Surrogate-model predictions

Q: What does ML-predicted r²SCAN+rVV10 give for a MgAg(110)/HfTe₃(001) stack?
A: The work of separation is 0.98 J/m^2.

Q: What does ML-predicted r²SCAN+rVV10 give for Cd(0001)/C49-type HfSi₂(101) (remark: this method has passed no lab check, and failed one on pairs that react)?
A: The work of separation is 1.48 J/m^2.

Q: What does ML-predicted r²SCAN+rVV10 give for a Ta(110)/PtCoO₂(01-12) stack?
A: The work of separation is 4.35 J/m^2.

Q: What does ML-predicted r²SCAN+rVV10 give for Pm-3n V3Sn(111) on P63/mmc Os(0001)?
A: The work of separation is 5.65 J/m^2.

Task: estimate the ML-predicted r²SCAN+rVV10 result for a CaSO₄(100)/BaZnOS(110) stack.
Answer: work of separation 0.64 J/m^2

Task: estimate the ML-predicted r²SCAN+rVV10 result for a ScSe(100)/YH₂(111) stack.
Answer: work of separation 0.87 J/m^2

Task: estimate the ML-predicted r²SCAN+rVV10 result for a TiN(100)/MoGe₂(001) stack.
Answer: work of separation 2.25 J/m^2

Q: What does ML-predicted r²SCAN+rVV10 give for a TaB(001)/CaAg(010) stack?
A: The work of separation is 1.99 J/m^2.

Q: What does ML-predicted r²SCAN+rVV10 give for a ScSi(111)/CdF₂(111) stack (remark: this method failed a lab check: work of separation)?
A: The work of separation is 1.51 J/m^2.

Task: estimate the ML-predicted r²SCAN+rVV10 result for a Si₂N₂O(100)/Cr₂O₃(01-12) stack.
Answer: work of separation 3.21 J/m^2

Q: What does ML-predicted r²SCAN+rVV10 give for Pbcn FeAl3Si2(110) on P4/mmm CuAu(101)?
A: The work of separation is 2.61 J/m^2.

Q: What does ML-predicted r²SCAN+rVV10 give for Fm-3m YN(100) on Fm-3m RbBr(100)?
A: The work of separation is 0.31 J/m^2.

Q: What does ML-predicted r²SCAN+rVV10 give for a Zr(0001)/Rb₂Te(111) stack (remark: this method failed a lab check: work of separation)?
A: The work of separation is 0.66 J/m^2.

Task: estimate the ML-predicted r²SCAN+rVV10 result for a ScB₁₂(100)/TaN(10-10) [P-62m] stack.
Answer: work of separation 4.21 J/m^2

Q: What does ML-predicted r²SCAN+rVV10 give for Rh(001) on Sr-ended SrHfO3(101) (orthorhombic perovskite structure) (remark: this method failed a lab check: a work of adhesion's change between two substrates)?
A: The work of separation is 1.33 J/m^2.

Task: estimate the ML-predicted r²SCAN+rVV10 result for Pm-3m ScPt(111) on P6/mmm TaB2(0001).
Answer: work of separation 3.69 J/m^2

Task: estimate the ML-predicted r²SCAN+rVV10 result for a ThSe₂(101)/NaBr(100) stack.
Answer: work of separation 0.17 J/m^2

Q: What does ML-predicted r²SCAN+rVV10 give for P-31m Ta2N(10-10) on P-31c Ti3O(10-10)?
A: The work of separation is 5.83 J/m^2.

Q: What does ML-predicted r²SCAN+rVV10 give for P63/mmc Be(0001) on Pm-3m SrTl(111)?
A: The work of separation is 1.75 J/m^2.

Task: estimate the ML-predicted r²SCAN+rVV10 result for a La₂Hf₂O₇(110)/BeSe(110) stack.
Answer: work of separation 1.06 J/m^2

Task: estimate the ML-predicted r²SCAN+rVV10 result for a Sr(10-11)/NiSb(10-10) stack.
Answer: work of separation 2.06 J/m^2

Q: What does ML-predicted r²SCAN+rVV10 give for an YSi(010)/La₂BiO₂(101) stack?
A: The work of separation is 1.66 J/m^2.

Q: What does ML-predicted r²SCAN+rVV10 give for a BaAg₅(11-21)/YCo₅(10-10) stack?
A: The work of separation is 2.46 J/m^2.

Q: What does ML-predicted r²SCAN+rVV10 give for an YP(100)/Ru₂B₃(10-12) stack?
A: The work of separation is 2.24 J/m^2.

Task: estimate the ML-predicted r²SCAN+rVV10 result for a V₃Sn(111)/SnSe₂(0001) stack (remark: this method failed a lab check: work of separation).
Answer: work of separation 3.52 J/m^2

Task: estimate the ML-predicted r²SCAN+rVV10 result for a BaZrO₃(110)/LaOCl(001) stack.
Answer: work of separation 0.56 J/m^2

Task: estimate the ML-predicted r²SCAN+rVV10 result for a PbZrO₃(001)/NbRuSb(100) stack.
Answer: work of separation 1.51 J/m^2

Q: What does ML-predicted r²SCAN+rVV10 give for a SrTl(111)/Co₂MnSi(111) stack?
A: The work of separation is 2.48 J/m^2.

Q: What does ML-predicted r²SCAN+rVV10 give for an Er₂O₂Se(01-11)/Bi₂Ti₄O₁₁(100) stack?
A: The work of separation is 0.52 J/m^2.

Q: What does ML-predicted r²SCAN+rVV10 give for a Cs(111)/V₂GaC(0001) stack?
A: The work of separation is 0.83 J/m^2.

Q: What does ML-predicted r²SCAN+rVV10 give for a NbAs₂(001)/Tl(10-10) stack?
A: The work of separation is 1.44 J/m^2.

Task: estimate the ML-predicted r²SCAN+rVV10 result for a ScNi₂(110)/ScPd₃(110) stack.
Answer: work of separation 4.33 J/m^2